Rough figures, taken from calculations and perturbed at random.

In the approximate r2SCAN meta-GGA description of a nearest-neighbor W_Hf–V_Hf pair in HZO (Pc, monoclinic, atomically ordered alloy) (remark: the host may rearrange around W_Hf–v_Hf(+1); W_Hf–v_Hf can rearrange into a lower defect; a level of W_Hf–v_Hf may be missing), the trap level Et − Ev (+/2−) is about 0.91 eV.
What does approximate HSE06 hybrid DFT give for the trap level Et − Ev (0/2−) of a nearest-neighbor Ba_Hf–Ca_Hf pair in monoclinic hafnium oxide (remark: the host may rearrange around Ba_Hf–Ca_Hf(0); the host may rearrange around Ba_Hf–Ca_Hf(-2))? 1.26 eV.
In approximate r2SCAN meta-GGA, the trap level Et − Ev (4+/2+) associated with a nearest-neighbor V_O–V_O pair in α-alumina (R-3c, rhombohedral) is about 2.65 eV.
The approximate r2SCAN meta-GGA trap level Et − Ev (+/0) for B on Al's site next to Be on Al's site in wurtzite AlN (P63mc) (remark: the host may rearrange around B_Al–Be_Al(+1)) is about -0.6 eV.
Our approximate HSE06 hybrid DFT estimate of the trap level Et − Ev (−/2−) for a nearest-neighbor Be_Al–V_As pair in zinc-blende aluminum arsenide (remark: the host may rearrange around Be_Al–v_As(-2)) is about 2.07 eV.
